Properties predicted by machine learning (not first-principles results).

We ran ML-r²SCAN on Al with Pd in solid solution (550 K) and found that its free energy of segregation to grain boundaries is -0.38 eV.

We ran ML-r²SCAN on Co with Tc in solid solution (900 K) and found that its free energy of segregation to grain boundaries is -0.24 eV.

We ran ML-r²SCAN on Mo with Br in solid solution (450 K) and found that its free energy of segregation to grain boundaries is -1.80 eV.

When Ir with Zr in solid solution (850 K) is calculated with ML-r²SCAN, the free energy of segregation to grain boundaries is -0.73 eV.

We ran ML-r²SCAN on Pt with Ga in solid solution (400 K) and found that its free energy of segregation to grain boundaries is -0.13 eV.

We ran ML-r²SCAN on Au with In in solid solution (700 K) and found that its free energy of segregation to grain boundaries is -0.24 eV.

When Ni with F in solid solution (550 K) is calculated with ML-r²SCAN, the free energy of segregation to grain boundaries is -1.46 eV.

We ran ML-r²SCAN on Ti in Co at 750 K and found that its free energy of segregation to grain boundaries is -0.35 eV.

We ran ML-r²SCAN on Cu with Te in solid solution (900 K) and found that its free energy of segregation to grain boundaries is -0.91 eV.

We ran ML-r²SCAN on Cu with O in solid solution (750 K) and found that its free energy of segregation to grain boundaries is -0.81 eV.

We ran ML-r²SCAN on Na in Ag at 700 K and found that its free energy of segregation to grain boundaries is -0.24 eV.

When Ag with Zn in solid solution (500 K) is calculated with ML-r²SCAN, the free energy of segregation to grain boundaries is -0.14 eV.